Estimated by a model fitted to DFT

We ran ML-predicted HSE06 hybrid DFT on beryllium replacing aluminum paired with titanium replacing aluminum in α-Al2O3 (R-3c, No. 167) and found that its binding energy (isolated defects minus complex) for (Be_{Al}-Ti_{Al})^{••} formed from Be_{Al}^{•} + Ti_{Al}^{•} is -0.06 eV. We ran ML-predicted HSE06 hybrid DFT on lithium replacing hafnium paired with silicon replacing hafnium in m-HfO2 and found that its binding energy (isolated defects minus complex) for (Li_{Hf}-Si_{Hf})^{×} formed from Li_{Hf}^{×} + Si_{Hf}^{×} is 1.25 eV.